Surrogate-model predictions

| Crystal | Symmetry | Case | Method | Remark | Result |
|---|---|---|---|---|---|
| A-La2O3 | - | nearest-neighbour configuration of Sc substituting for La and Re occupying one La site | surrogate HSE06 | shallow levels aren't counted | +4/+3 charge-state transition energy above the VBM 1.69 eV |
| monoclinic HfO2 | - | interstitial N atom and substitutional N on the O site on neighbouring sites | ML-predicted HSE06 | shallow levels aren't counted | position of the +1/0 level above the VBM 2.42 eV |
| diamond-cubic Ge | Fd-3m | single F interstitial next to the Li-on-Ge substitution | surrogate HSE06 | shallow levels aren't counted | 0/-2 level relative to the VBM 0.44 eV |
| beta-Si3N4 | P63/m | nearest-neighbor pair of a Si vacancy and Ag replacing a Si atom | surrogate HSE06 | shallow levels aren't counted | +1/0 ionization level above the VBM 0.43 eV |
| rhombohedral perovskite LaAlO3 | - | K interstitial in the first coordination shell of the La_Al substitutional defect | ML-predicted HSE06 | shallow levels aren't counted | transition level above valence band (+2/+1) 0.45 eV |
| hafnon, HfSiO4 | - | K_Si-Ni_Hf pair | ML-HSE06 | shallow levels aren't counted | transition level for +2/+1 relative to the VBM 0.48 eV |
| α-Al2O3 | - | Zn on Al's site next to interstitial Cl | surrogate HSE06 | shallow levels aren't counted | +2/+1 ionization level above the VBM 0.27 eV |
| wurtzite GaN | P63mc | Mo atom occupying a Ga site next to interstitial H | ML-predicted HSE06 | shallow levels aren't counted | thermodynamic +2/+1 level above the valence band 1.71 eV |